Machine-learning estimates, not calculations

Compound, Method, Remark, W_sep [J m⁻²]
tetragonal tetrapalladium sulfide (001)/fcc copper (111) junction, surrogate r2SCAN+rVV10, -, 3.39
rhombohedral NaInSe2 (10-11)/tetragonal lanthanum copper oxysulfide (001) junction, surrogate r2SCAN+rVV10, -, 0.96
lead fluoride (111) covered by AgMg (110), surrogate r2SCAN+rVV10, this method failed a lab check: a work of adhesion's change between two substrates, 0.98
Pm-3n Nb3Sn(111) on P4/mmm TiAl(101), surrogate r2SCAN+rVV10, -, 3.24